Estimated by a model fitted to DFT

P6_3/mmc BN(0001) with a P-3m1 PtTe2(0001) overlayer | ML-estimated r2SCAN+rVV10 (remark: this method failed a lab check: work of separation) | work of separation 0.29 J/m²
Pm-3m ZrRu(111) with a Pnma NiGe(101) overlayer | ML-estimated r2SCAN+rVV10 | work of separation 4.06 J/m²